1. U-Co-Ni compound U3Co8Ni5 (P1, triclinic): ML-DFT (r2SCAN) formation energy per atom -0.09 eV atom⁻¹
2. ordered Cs0.5Rb0.25K0.25Br (P2/m, monoclinic), (111) slab, from the bulk band edges: ML-r²SCAN+rVV10 VBM depth below vacuum 5.95 eV
3. Zr-Nb-Sn compound Zr11NbSn6 (P-31m, trigonal): ML-DFT (r2SCAN) formation energy per atom -0.55 eV atom⁻¹
4. AlVO4 (aluminium orthovanadate) (P21/c, monoclinic): ML-DFT (r2SCAN) (remark: without LO-TO splitting) top zone-centre optical mode 1008 1/cm
5. La2Hf2O7 (LHO) (C2, monoclinic): ML-DFT (r2SCAN) ε∞ (r2SCAN) 4.31
6. BeSnP2 (I-42d): ML-optB86b-vdW formation energy per atom -0.25 eV atom⁻¹
7. Ta2AlC on 3C-SiC(001): ML-r²SCAN with HSE06 band edges (remark: this method failed a lab check) φBn 0.27 eV
8. Al2GaGe2P3 (P-4m2, tetragonal), substitutional N impurity at the P site (N_P): ML-r²SCAN+rVV10 with HSE06 band edges (remark: further charges may be stable) (-1/0) defect level above the top of the valence band 1.39 eV